Surrogate-model predictions:

Task: estimate the ML-r2SCAN result for Ce3Sc2N6 (I4/mmm).
Answer: shear elastic modulus 70 GPa

Q: What does ML-r2SCAN give for CaZrSb2 (R-3m)?
A: The shear elastic modulus is 34.0 GPa.

Q: What does ML-r2SCAN give for BaPt2O5 (P-3m1)?
A: The shear elastic modulus is 35.1 GPa.

Task: estimate the ML-r2SCAN+U result for LiYVO4 (P-1).
Answer: shear elastic modulus 46.6 GPa

Task: estimate the ML-r2SCAN result for Zr3Sn3BIrPd3 (R3m).
Answer: shear elastic modulus 56 GPa

Task: estimate the ML-r2SCAN+rVV10 result for Rb2K2OI2 (Cmcm).
Answer: shear elastic modulus 7.7 GPa

Q: What does ML-r2SCAN give for CrPt11Rh24 (P2/m)?
A: The shear elastic modulus is 132 GPa.

Task: estimate the ML-r2SCAN result for V3Mn2Al (P4/mmm).
Answer: shear elastic modulus 86 GPa